These calculated values have been blurred a little, so none is exact

With approximate HSE06, we obtain for C on O's site next to Zr on Al's site in sapphire (Al2O3) a neutral complex dissociation energy of 3.2 eV.
Calculations on substitutional Be on the Ga site directly beside Ti at a site normally held by Ga in β-Ga2O3 with approximate HSE06 yield a charge-conserving binding energy for Be_Ga(-1) + Ti_Ga(0) → Be_Ga–Ti_Ga(-1) of -0.24 eV.
Calculations on S at an O site in α-quartz SiO2 in P3221 with approximate HSE06 (remark: at or just beyond a band edge in HSE06) yield a ε(0/-1) referenced to the valence band edge of 7.97 eV.
Calculations on a C_Ga substitution next to a V_N vacancy in wurtzite GaN with approximate HSE06 (remark: C_Ga–v_N can rearrange into a lower defect) yield a E_B (neutral) of 1.65 eV.
With approximate HSE06, we obtain for a vacancy left by a missing Ga atom adjacent to a vacancy left by a missing As atom in zinc-blende GaAs in F-43m a (+1/0) level measured from the valence band maximum of -0.02 eV.
Calculations on a nearest-neighbor pair of La replacing a Zr atom and Hf replacing a Zr atom in monoclinic ZrO2 in P21/c with approximate HSE06 (remark: the host may rearrange around Hf_Zr–La_Zr(+1); the host may rearrange around La_Zr(+1)) yield a binding energy (positive if they attract) (Hf_Zr(0) + La_Zr(+1) → Hf_Zr–La_Zr(+1)) of -0.13 eV.
Calculations on a nearest-neighbor pair of a P vacancy and a vacant In site in zinc-blende InP in F-43m with approximate HSE06 (remark: v_In(0) can rearrange into a lower defect; the host may rearrange around v_In(0); v_In can rearrange into a lower defect) yield a pair binding energy (v_In(0) + v_P(+1) → v_In–v_P(+1)) of 2.39 eV.
With approximate HSE06, we obtain for one O atom in place of a host N atom adjacent to substitutional B on the Si site in orthorhombic Si2N2O a neutral complex dissociation energy of 5.21 eV.
Calculations on scandium at a hafnium site beside a nitrogen atom occupying an oxygen site in HfZrO4 in Pc (an ordered alloy) with approximate HSE06 (remark: the host may rearrange around N_O–Sc_Hf(+4)) yield a +4/+3 level below the conduction band minimum of 4.11 eV.
Calculations on the O_N-Sc_Al pair in wurtzite AlN in P63mc with approximate HSE06 yield a binding energy (positive if they attract) (between neutral defects) of 1.38 eV.
Calculations on aluminum migration by the interstitial mechanism in Cu2O in Pn-3m (cuprite, charge +1) with approximate r2SCAN (remark: The r2SCAN search in the smaller supercell gave a path whose top lies 0.6 eV above this path's highest saddle in that same cell; r2SCAN's barrier changed by +0.35 eV from the smaller supercell to the larger, so it may not be converged in the cell's size; In r2SCAN a form with the displaced host atom further from the guest, or the host further rearranged, lies up to 0.2 eV below the lowest compact form) yield a migration barrier (in all three dimensions) of 0.43 eV.
With approximate HSE06, we obtain for N substituting for O next to N in place of one O atom in bixbyite Y2O3 a binding energy in the neutral charge state of 1.63 eV.
Calculations on Ga atom at an interstitial site in charge state +3 in TiO2 (anatase) with approximate r2SCAN yield an energy barrier for diffusion (excluding formation) (in all three dimensions) of 0.98 eV.
Calculations on Ag atom at an interstitial site, q = +2 in LiTaO3 (rhombohedral, unpaired electrons: 1) with approximate HSE06 yield an activation energy for migration (within the (0 0 1) plane) of 1.67 eV.
Calculations on the W monovacancy with a single P atom replacing Se as its nearest neighbour in 2H-WSe2 in P63/mmc with approximate HSE06 (remark: P_Se–v_W(0) can rearrange into a lower defect; P_Se–v_W can rearrange into a lower defect) yield a 0/-1 level relative to the VBM of 0.53 eV.
With approximate HSE06, we obtain for Ga on the Si sublattice immediately neighbouring substitutional Ga on the Si site in silicon a binding energy (positive if they attract) (Ga_Si(-1) + Ga_Si(-1) → Ga_Si–Ga_Si(-2)) of -0.92 eV.
Calculations on the Fe interstitial, q = +2 in SiC (3C) with approximate HSE06 (remark: At the highest saddle the closed shell isn't the lowest electronic state; If the spin changes on the way, to 4 unpaired electrons, the barrier in r2SCAN could be as low as 2.76 eV; If the spin changes on the way, to 4 unpaired electrons, the barrier in HSE06 could be as low as 2.55 eV; If the spin changes on the way, to 2 unpaired electrons, the barrier in r2SCAN in the smaller cell could be as low as 2.86 eV) yield a hopping barrier for long-range diffusion (in all three dimensions) of 4.16 eV.
With approximate r2SCAN, we obtain for Cr_i carrying total charge +2 in GeO2 (α-quartz, unpaired electrons: 4) an energy barrier for diffusion (excluding formation) (along [0 0 1]) of 1.07 eV.
Calculations on Si on the Hf sublattice and W at a site normally held by Hf side by side in monoclinic HfO2 with approximate HSE06 yield a binding energy of the pair in charge state +1 of 0.22 eV.
Calculations on a complex of P in place of one C atom and an extra, interstitial C atom in diamond with approximate HSE06 (remark: P_C–C_i(+1) is lower with its parts further apart; the host may rearrange around P_C–C_i(-1)) yield a transition level above valence band (+1/-1) of 2.39 eV.
With approximate r2SCAN, we obtain for Fe on interstitial sites carrying total charge 0 in germanium (unpaired electrons: 2) (remark: The search reached its limit of time before it had tried every likely hop, so a lower path is likelier than usual; By the program's test, r2SCAN's top is a crossing of two electronic states, and not a smooth saddle) a hopping barrier for long-range diffusion (in all three dimensions) of 0.04 eV.
With approximate HSE06, we obtain for N replacing an O atom next to a vacancy on the La site in rhombohedral LaAlO3 in R-3c a +1/-3 level relative to the VBM of 2.41 eV.
Calculations on Te on As's site next to a vacancy of As in zinc-blende AlAs in F-43m with approximate HSE06 (remark: Te_As–v_As can rearrange into a lower defect) yield a binding energy of the 0 complex of 0.94 eV.
Calculations on an Al_Zn substitution next to a F_i interstitial in InGaZnO4 in P2/m (an ordered alloy) with approximate HSE06 (remark: the host may rearrange around Al_Zn–F_i(+1); F_i can rearrange into a lower defect) yield a pair binding energy for a Fermi level at the valence band's top of -0.11 eV.